Surrogate-model predictions

formula & space group & case & theory & result \\
\hline
bulk 2H-MoS2 & - & nearest-neighbor pair of a N atom at an interstitial site and substitutional Sc on the Mo sublattice & estimated HSE06 & pair binding energy for a Fermi level at the conduction band's bottom 0.04 eV \\
diamond-cubic Ge & Fd-3m & P on the Ge sublattice and one S atom in place of a host Ge atom side by side & ML-estimated HSE06 & pair binding energy for a Fermi level at the conduction band's bottom 0.94 eV \\
zinc-blende GaAs & F-43m & single C atom replacing As immediately neighbouring an extra Co atom between lattice sites & ML-estimated HSE06 & Fermi-level-dependent binding energy at mid-gap 0.47 eV \\
wurtzite AlN & - & I_N-N_i complex & ML-estimated HSE06 & binding energy of the +3 complex -1.87 eV \\
4H-SiC & - & nearest-neighbor pair of a F atom at an interstitial site and Au in place of one Si atom & surrogate HSE06 & binding energy (positive if they attract) (between neutral defects) 2.46 eV \\
monoclinic HfO2 & - & Ta on Hf's site next to interstitial Fe & ML-HSE06 & binding energy, neutral complex from neutral partners 0.34 eV \\
anatase TiO2 & I41/amd & single W atom replacing Ti with Re substituting for Ti as its nearest neighbour & surrogate HSE06 & binding energy in the neutral charge state 0.11 eV \\
tetragonal SrTiO3 & - & Al substituting for Sr immediately neighbouring the N interstitial & surrogate HSE06 & charge-conserving binding energy for Al_Sr(+1) + N_i(+1) → Al_Sr–N_i(+2) 0.75 eV \\